Task: estimate the ML-r2SCAN meta-GGA result for Rb2Zr2PNO5F9 (C2/c).
Answer: ε_inf 2.26

Q: What does ML-r²SCAN+rVV10 give for C20H22Br2N2O2 (P-1)?
A: The hole effective mass is 7.0 m₀.

Q: What does ML-r²SCAN+rVV10 give for non-crystalline C-N (47 at.% N, balance C, 2.084 g/cm3) (remark: a learned potential made the glass)?
A: The E_form is -0.09 eV/atom.

Task: estimate the ML-r²SCAN+rVV10 with HSE06 band edges result for P4mm BaTiO3(210) on R3m CsGeI3(11-20).
Answer: valence-band edge of BaTiO3 above that of CsGeI3 -1.88 eV

Q: What does ML-r²SCAN+rVV10 give for a film of rock-salt LiF (100) on hexagonal BaAgSb (10-12) (remark: this method failed a lab check)?
A: The work of separation (WoS) is 0.32 J/m2.

Task: estimate the ML-r²SCAN with HSE06 band edges result for a substitutional F impurity at the O site in MgMoO4·H2O (P-1) (in the growth that favours it most) (remark: further charges may be stable).
Answer: midgap formation energy 0.83 eV

Task: estimate the ML-r2SCAN meta-GGA result for non-crystalline SiNaYON (26.6 at.% Si, 13.5 at.% Na, 2.1 at.% Y, 46.8 at.% O and 11 at.% N) (remark: a learned potential made the glass).
Answer: static k value 6.75

Q: What does ML-HSE06 + spin-orbit coupling give for an AlxGa1−xP (x = 0.6875)/Ge heterostructure, (001) orientation, at the in-plane lattice constant of Si0.90625Sn0.09375 (remark: this method failed a lab check)?
A: The valence-band edge of Al0.6875Ga0.3125P above that of Ge is -1.42 eV.

Q: What does ML-r²SCAN+rVV10 with HSE06 band edges give for monolayer PtS2 on Mg(0001) (remark: this method failed a lab check)?
A: The Φ_Bn is 1.24 eV.

Q: What does ML-r2SCAN meta-GGA give for amorphous Ge68Sb4Sn3Te25 (remark: a learned potential made the glass)?
A: The static k value is 28.7.

Q: What does ML-r²SCAN+U, with HSE06's ε∞ give for Ba3SrNiO5 (P4/nmm)?
A: The static ε_r is 34.0.

Task: estimate the ML-r2SCAN meta-GGA result for the BaCaAl4C4 (101) surface (P4/mbm).
Answer: surface energy γ 1.12 J/m2

Task: estimate the ML-r²SCAN+rVV10 result for the Mo-ended rhombohedral MoB2-type MoB2 (0001)/Pd (111) interface (remark: this method failed a lab check).
Answer: interfacial cleavage energy 5.12 J/m2

Q: What does ML-r²SCAN+rVV10 give for C10H6AgNO2 (P-1)?
A: The electron band mass is 4.4 m₀.

Task: estimate the ML-r2SCAN meta-GGA result for a film of MgNi on amorphous ZrO2 (remark: a learned potential made the glass).
Answer: unrelaxed interfacial separation energy per unit area 2.06 J/m2

Q: What does ML-r²SCAN+rVV10 give for Hg2PoTe (R-3m)?
A: The predicted band gap is 0.00 eV.